Machine-learning estimates for materials that may not exist (not calculations).

compound, space group, method, estimated band-gap energy [eV]
Ba₃Al₂GaRu₃O₁₈, "P1̄, triclinic", ML-DFT (r2SCAN), 0.00
FrEuMnAl₆Co₃Se₁₅, "Cmcm, orthorhombic", ML-r2SCAN+rVV10, 0.00
ScGa₃Hg₁₄Bi₇, "R3m, rhombohedral", ML-DFT (r2SCAN), 0.00
P₂Ge, "P4/mmm, tetragonal", ML-DFT (r2SCAN), 0.00
Rh₇Ir₂, "P3̄1m, trigonal", ML-rev-vdW-DF2, 0.00
Sr₂CuAu₄Ga₃, "P4̄m2, tetragonal", ML-DFT (r2SCAN), 0.00
UO₂(MgO₃)₂·6H₂O, "Cmc2₁, orthorhombic", ML-r2SCAN+rVV10, 2.26
Y₄SbPTe₂, "P2/m, monoclinic", ML-r2SCAN+rVV10, 0.00
Ti₆VIr₅, "P2/m, monoclinic", ML-DFT (r2SCAN), 0.00
KIr₂As₂, "Pnma, orthorhombic", ML-r2SCAN+rVV10, 0.00
C₁₁H₁₅BF₂, "P1̄, triclinic", ML-r2SCAN+rVV10, 3.54
Be₄Sn₁₂SeS₁₅, "Cc, monoclinic", ML-r2SCAN+rVV10, 1.21
K₅Hg₆Pd₉O₂₀, "C2/c, monoclinic", ML-DFT (r2SCAN), 0.00
Sb₃OTe₃, "P6₃/m, hexagonal", ML-r2SCAN+rVV10, 0.00
Mg₃Ta₃Ti₆B₈C₄, "P4/mmm, tetragonal", ML-DFT-PBEsol, 0.00
Ta11Ni2S10, P222, ML-rev-vdW-DF2, 0.00